Values estimated by a neural network (not first-principles results)

## a-LaTaO₄ in contact with single-layer MoTe₂
ML-r2SCAN with hybrid band edges results
remark: a learned potential made the glass; this method failed a lab check
conduction band discontinuity ΔEc (positive if higher in LaTaO₄): 2.11 eV